Surrogate-model predictions

bulk hexagonal BN, S occupying one N site adjacent to the Ca_B substitutional defect
functional: surrogate HSE06
binding energy evaluated at mid-gap: 1.9 eV

Al2O3 (R-3c), Ta on Al moving with a neighbouring V_Al carrying total charge -1, corundum
functional: ML-r2SCAN
energy barrier for diffusion (excluding formation): 2.8 eV

bixbyite Y2O3, Be_Y-N_O pair
functional: ML-estimated HSE06
remark: shallow levels aren't counted
charge transition level (-1/-2) below the conduction band minimum: 2.59 eV

InP, interstitial vanadium adjacent to substitutional Y on the In site
functional: ML-predicted HSE06
E_bind for (Y_In–vanadium_i) (q = +2) from Y_In (q = 0) + vanadium_i (q = +2) (positive = bound): 0.21 eV

2H-MoS2, Ca on Mo's site next to Te on S's site
functional: ML-predicted HSE06
remark: shallow levels aren't counted
ε(+1/0) above the valence band maximum: 0.12 eV

cubic In2O3, S occupying one O site next to interstitial F
functional: ML-predicted HSE06
remark: shallow levels aren't counted
transition level above valence band (+3/+1): 1.04 eV

monoclinic ZrO2, Ba at a Zr site paired with Ga substituting for Zr
functional: ML-predicted HSE06
pair binding energy for a Fermi level at the host's own trapped hole's level: 0.64 eV

α-quartz SiO2, interstitial Al atoms, q = -1
functional: ML-r2SCAN
hopping barrier for long-range diffusion: 1.24 eV

wurtzite AlN, substitutional N on the Al site and a single Ni interstitial on neighbouring sites
functional: surrogate HSE06
remark: shallow levels aren't counted
ε(-1/-2) referenced to the valence band edge: 3.58 eV

HfZrO4 (Pc), extra O atom between lattice sites adjacent to Y occupying one Zr site, an ordered alloy
functional: ML-HSE06
remark: shallow levels aren't counted
location of ε(+2/+1) above the valence band edge: 0.58 eV

zinc-blende GaSb, V_Ga-O_i complex
functional: surrogate HSE06
energy gain upon v_Ga(-1) + O_i(0) → v_Ga–O_i(-1): 0.63 eV

diamond cubic Si (Fd-3m), Si at an interstitial site directly beside the Pd-on-Si substitution
functional: ML-estimated HSE06
energy lowering upon pairing, Pd_Si(0) + Si_i(+2) → Pd_Si–Si_i(+2): 1.8 eV